Estimated by a model fitted to DFT

1. hexagonal Ta2GaC(0001) on top of cubic RbF(100): estimated r²SCAN+rVV10 (remark: this method failed a lab check: work of separation) interface separation energy 0.26 J/m2
2. cubic ScPt3(110) on top of cubic TiNiSn(110): estimated r²SCAN+rVV10 (remark: this method failed a lab check: work of separation) interface separation energy 4.37 J/m2
3. hexagonal V2AlC(0001) on top of hexagonal Pt2Ge(10-10): estimated r²SCAN+rVV10 interface separation energy 4.89 J/m2
4. hexagonal Zr(10-11) on top of hexagonal WSe2(0001): estimated r²SCAN+rVV10 (remark: this method failed a lab check: work of separation) interface separation energy 1.81 J/m2
5. Mo5Si3(101) covered by Zr(0001): estimated r²SCAN+rVV10 (remark: this method has passed no lab check, and failed one on pairs that react) work of interfacial separation per unit area 4.38 J/m2
6. cubic Ir(110) on top of cubic PdCu3(110): estimated r²SCAN+rVV10 interface separation energy 5.38 J/m2
7. cubic Cu(100) on top of cubic CsBr(110): estimated r²SCAN+rVV10 (remark: this method failed a lab check: work of separation) interface separation energy 0.46 J/m2
8. cubic LuMg(100) on top of tetragonal CaHI(001): estimated r²SCAN+rVV10 (remark: this method failed a lab check: work of separation) interface separation energy 0.43 J/m2
9. cubic BaMoO3(110) on top of cubic Cr(100): estimated r²SCAN+rVV10 interface separation energy 1.78 J/m2
10. cubic LaMg3(110) on top of cubic GaP(110): estimated r²SCAN+rVV10 (remark: this method failed a lab check: work of separation) interface separation energy 1.86 J/m2
11. cubic LaH2(111) on top of hexagonal ScTe(10-13): estimated r²SCAN+rVV10 interface separation energy 1.32 J/m2
12. La(001) on TaN-ended TaN(11−21) (ε-TaN structure): estimated r²SCAN+rVV10 (remark: this method has passed no lab check, and failed one on pairs that react) work of interfacial separation per unit area 2.91 J/m2
13. I4/mcm CoSn2(110) on I4/mmm MoSi2(110): estimated r²SCAN+rVV10 interface separation energy 2.17 J/m2
14. LaGaO3(100) covered by Rh(111): estimated r²SCAN+rVV10 (remark: this method failed a lab check: a work of adhesion's change between two substrates) work of interfacial separation per unit area 1.61 J/m2
15. P-3m1 PtSe2(0001) on Pm-3m TmAu(111): estimated r²SCAN+rVV10 interface separation energy 2.09 J/m2
16. P63/mmc Ti(10-11) on P42/mnm MgH2(101): estimated r²SCAN+rVV10 (remark: this method failed a lab check: work of separation) interface separation energy 2.3 J/m2